Formula	Space group	Functional	Vibrational Helmholtz energy A_vib at 1000 K [meV atom⁻¹]
Ca3 Ni1 O6 Sn1	No. 4	ML-r2SCAN+U	-237
F6 Li3 Ni1	No. 14	ML-r2SCAN+U	-238
Rb2Si4O9	P63/m	ML-r2SCAN	-157
Co2 La1 O4	No. 15	ML-r2SCAN	-234
As2 Mg3	No. 167	ML-r2SCAN+rVV10	-358
Zr3Cr2Mn7	R-3m	ML-r2SCAN	-361
Au1 V1 Zn1	No. 164	ML-r2SCAN	-437
Ba1 Bi2 Mn2	No. 164	ML-r2SCAN+rVV10	-525
Gd3 Ge6 N11	No. 100	ML-r2SCAN	-201
Cu2MgSe2	R-3m	ML-r2SCAN	-448
As2 Au2 Zr1	No. 164	ML-r2SCAN	-501
Ba2LuVO6	Fm-3m	ML-r2SCAN	-282